Machine-learning estimates (not first-principles results)

ML-r2SCAN with HSE06 band edges run on Ir2Si on a ZnO(000-1) substrate (remark: this method failed a lab check) finished: barrier height ΦBn = 0.11 eV
ML-DFT-r2SCAN run on Ti3SiTe6 (space group R3) finished: bulk modulus B = 27.7 GPa
ML-DFT-PBEsol run on YHf3CrCoRh (space group Pmm2) finished: predicted electronic band gap = 0.00 eV
ML-DFT-PBEsol run on TbNb4S8 (space group P6_3/mmc) finished: bulk modulus B = 81 GPa
ML-DFT-r2SCAN run on Ti3V2AgO10 (space group P1) (remark: without LO-TO splitting) finished: maximum zone-center phonon frequency (no LO-TO splitting) = 804 cm-1
ML-DFT-r2SCAN run on Ba3RhO6 (space group C2/m) finished: static εr = 27.0
ML-HSE06+SOC run on Si0.0625Ge0.9375/AlP heterojunction, (001) orientation, at the in-plane lattice constant of AlP0.9375Sb0.0625 (remark: this method failed a lab check) finished: Ev(Si0.0625Ge0.9375) - Ev(AlP) = 1.80 eV
ML-r2SCAN+rVV10 run on YAsTe (space group Pnma), neutral Te vacancy, Te-rich finished: energy of formation = 2.85 eV
ML-RPBE run on milotaite (PdSbSe), (201) surface finished: DFT-RPBE adsorption energy E_ads of H = 0.18 eV
ML-r2SCAN+U run on La3In2Ni2As3O17 (space group P222_1) finished: bulk modulus B = 138 GPa
ML-r2SCAN+U run on Mn4OF8 (space group Cc) finished: bulk modulus B = 55 GPa
ML-DFT-r2SCAN run on melt-quenched amorphous iron-silicon-boron (70 at.% Fe, 9 at.% Si and 21 at.% B) (remark: a learned potential made the glass) finished: per-atom formation energy = -0.04 eV atom⁻¹